## bilayer SbS₂
ML-r²SCAN+rVV10 results
remark: this method failed a lab check
energy per unit area required to separate the layers: 0.318 J/m^2